Estimates, from a fitted model

# ML-estimated formation enthalpy [eV/atom]; ML-estimated highest phonon frequency [cm⁻¹]; ML-estimated total thermal conductivity [W/m·K]; ML-estimated Debye temperature [kelvin]; ML-estimated shear modulus [GPa]
Rh₂RuSi (Fm3̄m) is -0.52 320 29 376 101
Sc₀.₁₉Ga₀.₈₁N is -0.9 720 15 584 91
Fe2S3O19.75Li1.55H13.95 is -1.4 3100 2.2 420 19.6
Ta₃Cu₄ is 0.01 250 29 316 70
Si₂Os is -0.39 510 20 492 125
BaHg₂ is -0.54 110 9 126 13.2
MgSi2Mn (Cmcm) is -0.22 430 7.1 538 73
Se₉V₅ is -0.8 320 2.8 221 20.4
Mg₂V₂Ta₂Hg₂O₁₃ is -2.4 980 1.4 321 37.7
ErMn3Al6Fe3Pb2 is -0.25 380 5.4 361 60
KMg3B3Sb2F22 is -3.1 980 1.2 277 14.0
BiS₀.₁Se₀.₉I is -0.36 230 0.59 128 11.4
GaCu₃S₃ is -0.53 370 1.2 292 28.2
MgSb is -0.37 240 2.9 248 23.4
Cs₂Hf₂Se₇ is -1.3 260 0.72 147 11.7
Mg₀.₁Ni₀.₉S₀.₈₉ (Fm3̄m) is -0.57 370 12 392 48.7
Co2Re3H12S12N5 is -0.29 2200 2.4 230 11.1
TlAs (Pm-3m) is 0.00 130 11 158 20.7
AgSc₃ is -0.19 240 6.3 286 28.1
CrF₁₂ is -1.0 990 1.5 197 5.5
Bi(VF₆)F₂ is -2.6 800 1.0 223 13.1
Cu₃La is -0.15 200 19 224 24.4
Ru₀.₁Co₀.₉Si₂ is -0.35 390 41 548 73
Hf₀.₈Li₀.₂N₁.₂ is -1.8 730 8 457 124